ML-r2SCAN meta-GGA predicts that Ca2CuAu3Zn4 (P-4m2) has a volume-normalized absorption cross section of a small nanosphere in water (400–700 nm) of 24.1 μm²/μm³.